README: all listed values are machine-learned estimates of what the stated method would give and should not be cited as calculations or measurements. Some random noise has been added.

For the IrGe/Si(111) interface with one Mn atom in an interstitial position (remark: an idealized interface), ML-estimated r2SCAN gives the segregation energy (minimum dopant energy over interface sites minus its energy within the semiconductor) as -1.17 eV.
Q: What is the ML-estimated HSE06 Eb for neutral pair from neutral constituents (positive if bound) for Br on C's site next to Fe on Si's site in 3C-SiC (F-43m)? A: 3.4 eV.
Applied to the Cu–Cl complex (Cu_i–Cl_O) in θ-Al2O3, ML-estimated HSE06 gives the association energy (neutral defects, isolated defects minus complex) as -0.9 eV.
Applied to Au(001) on NaF(001) (rock salt type) with a sheet density of 1.1e15 P atoms per cm² trapped beneath the film (remark: this method failed a lab check: a work of adhesion's change between two substrates), ML-estimated r2SCAN+rVV10 gives the relaxed separation work (lower of the values for leaving the impurity on the film or on the substrate) as about 0.2 J/m².
Based on ML-estimated r2SCAN, the interfacial segregation energy (energy at the preferred interface site, taking the semiconductor interior as zero) for the Be-on-Si substitution sitting between the Lu₃Si₅ film and the Si(111) surface (remark: an idealized interface) is estimated at -1.2 eV.
Next is an O–H defect pair (O_{Ge}–H_{i}) in zinc-blende Si0.5Ge0.5 (ordered mixed crystal), where ML-estimated HSE06 puts the E_bind for neutral defects (isolated defects minus complex) at 2.4 eV.
At the ML-estimated HSE06 level, the binding energy (energy released on pairing) for neutral pair from neutral constituents for a defect pair of Cd substituting for Si and Re substituting for Si in zinc-blende Si$_{0.5}$Ge$_{0.5}$ (alloy with ordered site occupancy) is 0.3 eV.
The ML-estimated r2SCAN interface segregation energy (referenced to the dopant inside the semiconductor, negative if the best interface site attracts it) for Bi on the Ge sublattice at the interface between PdGe and Ge(001) (remark: an idealized interface) is -1.3 eV.
Note that the ML-estimated r2SCAN segregation energy (minimum dopant energy over interface sites minus its energy within the semiconductor) for an extra S atom between lattice sites in the interfacial region of BaGe/Si(111) (remark: an idealized interface) is -4.2 eV.
The ML-estimated r2SCAN result for the work of separation (relaxed, with the impurity staying on whichever surface gives the lower energy) of the W(110)/WO₂(111) (tugarinovite type) interface with a sheet density of 1.4e15 Cr atoms per cm² (remark: not checked against measurements) is about 2.9 J/m².
For the best-site segregation energy (interface minus semiconductor interior) of the B interstitial at the interface of Si(001) with an overlayer of V₂C (relaxed from COD 1533881) (remark: an idealized interface), ML-estimated r2SCAN yields about -3.5 eV.
According to ML-estimated HSE06, the complex binding energy (neutral pair from neutral constituents, > 0 is attractive) for a defect pair of a Ti interstitial and a Hf-for-Ga substitution in monoclinic IGZO (P2/m, monoclinic, alloy with ordered site occupancy) equals 0.0 eV.
Within the ML-estimated r2SCAN+rVV10 approximation, the work of separation (relaxed, with the impurity staying on whichever surface gives the lower energy) for Al₂O₃(112̄0) (corundum structure) coated with Ta(110), with N at 14.1 atoms per nm² at the boundary (remark: this method failed a lab check: a work of adhesion's change between two substrates) takes the value 2.1 J/m².
For a defect pair of the nickel interstitial and the sulfur interstitial in rutile TiO2 (P42/mnm), the ML-estimated HSE06 pairing energy for neutral defects (> 0 is attractive) is about 1.42 eV.
Q: What is the ML-estimated HSE06 binding energy for an extra C atom on the monolayer with Sb substituting for Se as its nearest neighbour in 1L WSe₂ (remark: all defects neutral)? A: about 1.4 eV.
The ML-estimated HSE06 result for the trap binding energy (last interstitial only, all species neutral, positive if trapped) of diamond-cubic Ge (Fd-3m) containing Ni at an interstitial site attached to the vacancy-dopant cluster Se2V is 2.4 eV.
The interfacial work of separation (both surfaces relaxed, impurity retained by the one that binds it more strongly) obtained with ML-estimated r2SCAN for Ru(0001) bonded to YVO₄(100) (zircon type) with 5.6 atoms of N per square nanometre in between (remark: not checked against measurements) is 0.5 J/m².
As for the Tl(0001)/NbB(111) (CrB type) interface after the addition of 4.9 N atoms per square nanometre (remark: not checked against measurements), the relaxed work of separation (impurity left on the energetically preferred surface) with ML-estimated r2SCAN comes out at 0.8 J/m².
